Estimates, from a fitted model

Each compound, then its ML-estimated band gap [eV]
Bi3 Te5 Tl1 = 0.22
Ce1 F1 Se1 = 2.07
Se5 Ti2 = 0.23
CdAgCO3F = 3.93
Cs4 Cu1 F12 Sb2 = 2.50
Gd0.3Ho1.7Be2SiO7 (P-421m) = 6.87
Fe0.18Ga0.82NaO2 = 3.20
KAsTe2S6 = 2.02
Cd1.98Ba0.02Ir2O7 = 0.09
Ga1.1Cu0.7Se2.3 = 1.57
Li1 O6 Pb1 Sb3 = 2.83
K0.2Rb0.8Cl = 8.06
Nd3Mg0.5SiS6.7Se0.3 = 2.62
Cu2CdGe0.9Al0.1S4 = 2.02
Ag1 Ba1 La1 S3 = 2.67
Ba1 Li2 S4 Si1 = 4.22
RbPb0.32Sn0.68Cl3 = 2.88
Cd3 O10 S3 = 5.10
K1 La1 O4 Zr1 = 5.21
Ge2 Mn1 O1 S6 Sm2 = 2.29
Fe0.2TeSi0.8 = 0.78
Dy1 Ga3 S6 = 2.77
Ba1 Fe1 Sb7 Si4 = 0.37
La4Fe(BiSe5)2 = 0.64
Cu1 Rh1 Se3 Sr1 = 0.92
Ag2 Ge1 Mn1 Se4 = 1.53
Zn0.9Co0.1S = 3.06
As4 Ba3 In2 O16 = 3.55
As10 Zn13 = 0.94
Zn0.982Cr2.006Al0.002Ga0.002O4 = 3.02
Cs2 H9 Mn1 = 3.37
AlAg3GeBr10 = 2.88